Estimates, from a fitted model

# ML-estimated Debye temperature Θ_D [K]; ML-estimated average volume per atom [Å³ per atom]; ML-estimated linear thermal expansion coefficient [10⁻⁶/K]
CsPr2AgSe4 190 29.8 16
CaBi2Ni 190 24.7 17
Fe2PbSe2O 210 20.2 13
LaZnO2 330 15.26 12
lanthanum gallium aluminum germanide (LaGa0.33Al0.67Ge) 380 23.2 15
ZrInW 280 19.77 7.6
magnesium tin antimonide (Mg4Sn7Sb6) 210 27.9 16
CoAs0.6P0.4 430 12.71 12